Properties predicted by machine learning for real and hypothetical materials (not simulated directly)

* Ag$_2$CoGeS$_4$ in I$\bar{4}$: ML-HSE06 hybrid DFT largest atomic moment 2.47 μB
* Fr2YAgF6 in Fm-3m: ML-r2SCAN meta-GGA vibrational free energy (298 K) -38 meV/atom
* KF in Cmcm: ML-HSE06 hybrid DFT estimated least direct gap 8.23 eV
* MAX-phase Ti$_2$GaN(0001)/orthorhombic MoP$_2$(021): ML-r2SCAN+rVV10 contact potential 0.01 eV
* SiGe (Ge fraction 0.90625)/SiSn (Sn fraction 0.125), pseudomorphic on Ge(001): ML-HSE06+SOC estimated second layer's gap 0.623 eV
* GaAl$_2$P$_3$ in Cc, Ti dopant on a Ga site: ML-r2SCAN, against HSE06's band edges defect's deepest level, from the nearer band edge 0.78 eV
* Sr4EuO(BO3)3 in Cm: ML-r2SCAN and HSE06 strongest infrared line's intensity 2816 km/mol
* Cmcm Hf3AlN(010) on P-3m1 CaZn2P2(0001): ML-r2SCAN+rVV10 shortest distance across 2.59 Å
* Sc$_5$MgPd$_6$ in Immm: ML-r2SCAN meta-GGA resistivity times mean free path along best axis 9.8 ×10⁻¹⁶ Ω m²
* BaSrPdGa in R3m: ML-r2SCAN+rVV10 interband ε2 (1 eV) 24.3
* Hg3AsSe4Cl in P63mc: ML-r2SCAN+rVV10 and r2SCAN largest thickness coupling k2 1.56 %
* Cs2HfO3 in Cmcm: ML-r2SCAN+rVV10 shifted to the HSE06 gap onset of direct absorption at 10 per μm 6.15 eV